These calculated values have been blurred a little, so none is exact

monoclinic HfO2, nearest-neighbor pair of strontium in place of one hafnium atom and a N_O substitution by approximate HSE06 (remark: N_O–Sr_Hf(0) has rearranged away from the named sites; the host may rearrange around N_O–Sr_Hf(0)) -> transition level for +2/0 relative to the VBM 1.62 eV